Machine-learning estimates, not calculations

Crystal & Space group & System & Theory & Result \\
\hline
monoclinic HfO2 & P21/c & nearest-neighbor pair of substitutional O on the Hf sublattice and substitutional Lu on the Hf sublattice & ML-HSE06 & energy released by the reaction Lu_Hf(-1) + O_Hf(-4) → Lu_Hf–O_Hf(-5) -0.34 eV \\
4H-SiC & - & Zn on C's site next to interstitial C & ML-HSE06 & binding energy for Zn_C(-1) + C_i(0) → Zn_C–C_i(-1) 2.19 eV \\
cubic In2O3 & - & nearest-neighbour configuration of an interstitial Li atom and one Si atom in place of a host In atom & ML-HSE06 & complex binding energy with E_F at mid-gap 0.1 eV \\
sapphire (Al2O3) & - & nearest-neighbour pair of an interstitial Li atom and the C-on-Al substitution & ML-HSE06 & energy gain upon C_Al(+2) + Li_i(+1) → C_Al–Li_i(+3) 0.07 eV \\
wurtzite GaN & - & Cu atom at an interstitial site next to a Fe interstitial & ML-estimated HSE06 & complex binding energy with E_F at the conduction band's bottom 0.78 eV \\
α-quartz SiO2 & P3221 & vacancy of O next to interstitial N & surrogate HSE06 & energy released by the reaction v_O(+2) + N_i(0) → v_O–N_i(+2) 2.11 eV \\
β-Ga2O3 & - & Hf atom occupying a Ga site paired with Sr on the Ga site & estimated HSE06 & binding energy, neutral complex from neutral partners 3.8 eV \\
diamond cubic Si & Fd-3m & Fe_i-N_i complex & estimated HSE06 & binding energy (positive if they attract) (Fe_i(0) + N_i(0) → Fe_i–N_i(0)) 1.46 eV \\
zinc-blende GaAs & - & single F interstitial and La at a site normally held by Ga side by side & estimated HSE06 & charge-neutral pair binding energy 0.46 eV \\
HfZrO4 & Pc & Ta_Zr-Fe_i complex, an ordered alloy & ML-HSE06 & binding energy of the 0 complex 0.37 eV \\